CuHf4N8 [F-43m, No. 216] / ML-r²SCAN / reflectance at 550 nm 27 %
Ac6PdP [C2/m] / ML-r2SCAN+rVV10 / reflectance at 550 nm 54 %